Neural-network predictions for possibly hypothetical materials (not calculations).

formula	symmetry	method	remark	result
Cs₄ZnCdSn₂S₈	Cc, no. 9	ML-r²SCAN+rVV10	-	κL (avg., isotopically pure, 300 K, r2SCAN-BTE) 0.41 W/mK
a-SiO₂/a-HfO₂ heterostructure with a ternary oxide interlayer of 50 cation% Po and 50 cation% Y at a cation sheet density of 3.6×10¹⁴ cm⁻²	-	ML-r2SCAN meta-GGA	a learned potential made the glass; this method failed a lab check; the HfO2 is largely crystalline	threshold voltage shift -0.736 V
Ca₃Co₂Zn₂P₄	P3̄m1, no. 164	ML-r2SCAN meta-GGA	-	plasma frequency 2.19 eV
β-AlIn0.5Ga0.5O3/β-Al1.5In0.25Ga0.25O3 on β-AlGaO3(010)	-	an ML model of a dielectric-dependent hybrid + SOC	this method failed a lab check	VBO (β-AlIn₀.₅Ga₀.₅O₃ relative to β-Al₁.₅In₀.₂₅Ga₀.₂₅O₃) 0.21 eV